# Learned estimates of DFT results for materials that may not exist

[ML-HSE06 + spin-orbit coupling] InGaP (In content 50%)/InGaP (In content 75%) on InP(001) (remark: this method failed a lab check): Ev(first layer) - Ev(second layer) = 0.09 eV
[ML-r²SCAN and r²SCAN+rVV10] rhombohedral RbGeSe₃ (R3m): high-frequency relative permittivity = 6.03
[ML-r²SCAN+rVV10 with HSE06 band edges] Ba₂In₂O₅(100)/TmOI(001) junction (remark: 4f levels left out): Ev(film) - Ev(substrate) = 1.64 eV
[ML-r2SCAN meta-GGA] Sr4GaON3 (Pbca): mh = 4.0 m0
[ML-r²SCAN and PBEsol+U] NiGa2Se4 (P-62m): static k value = 11.3
[ML-r²SCAN+rVV10] rhombohedral ordered In₀.₈Al₀.₂As (R3m), (11-20) surface plane: ionization energy = 5.20 eV
[ML-DFT (PBEsol)] ScNbSi2 (P21/m): room-temperature resistivity = 25.4 μΩ cm
[ML-r²SCAN+rVV10] bilayer MnSb2Te4 (remark: this method failed a lab check): work of separation W_sep = 0.314 J/m^2
[ML-r2SCAN meta-GGA] rhombohedral SrMg₂In₄Al (R-3m): ħω_p = 5.72 eV
[ML-r2SCAN meta-GGA] hexagonal hafnium (P6₃/mmc), Bi at infinite dilution: E_sol relative to the pure solute element = -0.21 eV
[ML-r²SCAN with hybrid band edges] amorphous Be₀.₇B₀.₃O₁.₁₅/GaN heterojunction (remark: a learned potential made the glass; this method failed a lab check): ΔEc (barrier for electrons) = 3.69 eV
[ML-r²SCAN+rVV10] film of KHgF₃(110) on Ba₂MgWO₆(111) (remark: this method failed a lab check): W_sep = 1.42 J/m^2
[ML-HSE06 + spin-orbit coupling] AlGaAs (Al content 62.5%)/SiGe (Ge content 96.875%) on GaAs(110) (remark: this method failed a lab check): Ec(second layer) - Ec(first layer) = -0.25 eV
[ML-r²SCAN with HSE06's shift] amorphous Nb₂O₅-SiO₂ (molar ratio 50.4:49.6) (remark: a learned potential made the glass; this method failed a lab check): predicted optical band gap (Tauc) = 4.37 eV
[ML-HSE06 hybrid DFT] tetragonal CaSiAs₂ (I-42d), As_{Si} defect (remark: further charges may be stable): charge-state transition level (0/1+) referenced to the VBM = 0.79 eV
[ML-r²SCAN+rVV10] Rb3Bi (P63/mmc), (0001) surface: surface energy per unit area = 0.22 J/m^2
[ML-PBE0] tetragonal Ac₂MoO₆ (I4₁/acd), Al_{Ac} defect (remark: further charges may be stable): charge-state transition level (1−/0) referenced to the VBM = 4.10 eV
[ML-HSE06 + spin-orbit coupling] ZnS0.125Se0.875/In0.625Al0.375P on Ge(110) (remark: this method failed a lab check): Ev(first layer) - Ev(second layer) = -0.43 eV
[an ML model of a learned potential] amorphous Se₆₆Si₂₅Ge₉: mass density (ρ) = 3.22 g/cm^3
[ML-r2SCAN meta-GGA] orthorhombic Sr₇ZrN₆ (Pbcn): electron band mass = 0.37 m0
[ML-r²SCAN+rVV10] tungsten carbide-type TaN(10−10)–Ba(110) interface (remark: this method failed a lab check): W_sep = 1.73 J/m^2
[ML-r2SCAN meta-GGA] monoclinic Ca₄HfGeO₈ (P2₁/m): static k value = 17.6
[ML-r2SCAN meta-GGA] monoclinic BaSrGeTe₂S₂ (P2₁/m): compression modulus = 30.0 GPa
[ML-HSE06 with spin-orbit coupling where it matters, over all directions] tetragonal RaTaO₂N (P4/mmm): electron band mass = 0.31 m0
[ML-r2SCAN meta-GGA] hexagonal HfNb₁₃SnSb₄ (P6₃mc): shear modulus μ = 66 GPa
[an ML model of a dielectric-dependent hybrid + spin-orbit coupling] β-(Al₀.₁₂₅Ga₀.₈₇₅)₂O₃/β-Al₀.₇₅In₀.₅Ga₀.₇₅O₃ on β-In₀.₂₅Ga₁.₇₅O₃(−201) (remark: this method failed a lab check): Ec(second layer) - Ec(first layer) = 0.16 eV
[ML-HSE06 on a learned potential's paths] monoclinic indium tantalate (P2/c), indium vacancy diffusion, ion charge: 3, path: the easiest: diffusion barrier = 2.35 eV
[ML-r2SCAN meta-GGA] monoclinic Bi₂Al₈O₁₅ (C2/c): shear modulus μ = 91 GPa
[ML-PBE0] orthorhombic Ag₂PdTe₇ (Cmcm): predicted band gap Eg = 0.07 eV
[ML-r2SCAN meta-GGA] amorphous Co₆₈B₁₉Fe₇W₆ (remark: a learned potential made the glass): mass density (ρ) = 9.33 g/cm^3
[ML-r²SCAN and r²SCAN+rVV10] cubic bismuth oxybromide (I-43m): static k value = 29.2
[ML-HSE06 + spin-orbit coupling] In₀.₈₇₅Ga₀.₁₂₅As₀.₈₁₂₅P₀.₁₈₇₅/In₀.₆₈₇₅Ga₀.₃₁₂₅As₀.₈₁₂₅Sb₀.₁₈₇₅ on Al₀.₉₃₇₅Ga₀.₀₆₂₅Sb(001) (remark: this method failed a lab check): Ev(first layer) - Ev(second layer) = -0.19 eV